Crystal & Symmetry & Case & Functional & Remark & Result \\
\hline
NaLiTlSb & P$\bar{1}$ & $\mathrm{H_{i}}$ center & ML-r²SCAN+rVV10 with HSE06 band edges & further charges may be stable & trap level E$_{t}$ − E$_{v}$ (0/+1) 0.24 eV \\
K3U4O12 & Im-3m & - & ML-HSE06 hybrid DFT & - & estimated VBM–CBM gap 2.64 eV \\
Th6MnFe3B10C9 & Pnnm & (100) surface & ML-DFT (PBEsol) & - & work function 3.64 eV \\
two-layer Ta2PdI6 slab & - & - & ML-r²SCAN+rVV10 & this method failed a lab check & energy per unit area required to separate the layers 0.248 J/m² \\
Y$_{0.55}$Ge$_{0.45}$O$_{1.725}$ glass & - & - & ML-HSE06 hybrid DFT & a learned potential made the glass & estimated band gap (tail states included) 4.92 eV \\
lead bromide (001) on top of hexagonal molybdenum ditelluride (0001) & - & - & ML-r²SCAN+rVV10 with HSE06 band edges & - & valence band offset (film relative to the substrate) -1.60 eV \\
YO (yttrium(II) oxide) & Pma2 & - & ML-r2SCAN meta-GGA & - & estimated VBM–CBM gap 0.00 eV \\
SrAu$_{2}$(SO$_{4}$)$_{4}$ (010) surface & C2/c & - & ML-r2SCAN meta-GGA & - & γ$_{surf}$ 0.25 J/m² \\